## RhNi$_4$Nb (#8)
ML-r2SCAN results
G: 97 GPa

## Si0.25Ge0.75/ZnSe on GaAs(001)
ML-HSE06 + spin-orbit coupling results
remark: this method failed a lab check
conduction band discontinuity ΔE$_c$ (positive if higher in ZnSe): 0.04 eV

## HfNiGd$_2$O$_6$ (#14), (001)-oriented surface, from the bulk band edges
ML-HSE06 results
VBM depth below vacuum: 5.80 eV

## FeBaP$_2$O$_7$ (#14)
ML-r2SCAN+U and HSE06 results
total (electronic + ionic) dielectric constant: 8.2

## Cu(111)/Bi$_2$O$_2$S(021)
ML-r2SCAN+rVV10 with HSE06 band edges results
remark: this method failed a lab check
n-type Schottky barrier height: -0.37 eV

## Nd2Ag2O2TeSe (C2/m), Br on O's site, in the growth that favours it most
ML-r2SCAN with HSE06 band edges results
remark: further charges may be stable
formation energy (E$_F$ = E$_g$/2): 2.56 eV

## Mg3WO6 (R-3), Li on Mg's site, in the growth that favours it most
ML-r2SCAN with HSE06 band edges results
remark: further charges may be stable
formation energy (E$_F$ = E$_g$/2): 0.59 eV

## Zn$_3$Rh$_2$Hf$_3$ (#189)
ML-r2SCAN results
K$_0$: 136 GPa